ML estimates for known or invented materials

Within ML-r2SCAN, NiOs₁₅As₃₂ [C2/m] (temperature: 300) is found to have an average lattice thermal conductivity κ_L at 300 K without isotope scattering (Boltzmann transport equation, r2SCAN) of 18 W/(m K).

Within ML-r2SCAN+rVV10, Sn₈Ge₇SeS₈O₈ [P4̄m2] (temperature: 300) is found to have an average lattice thermal conductivity κ_L at 300 K without isotope scattering (Boltzmann transport equation, r2SCAN) of 1.4 W/(m K).

Within ML-r2SCAN, Na₅NpO₆ [C2/m] (at 300 K) is found to have a lattice thermal conductivity without isotope scattering of 2.5 W/(m K).

Within ML-r2SCAN+rVV10, YSc₃Bi₂O₉ [P3̄] is found to have an average lattice thermal conductivity κ_L at 300 K without isotope scattering (Boltzmann transport equation, r2SCAN) of 3 W/(m K).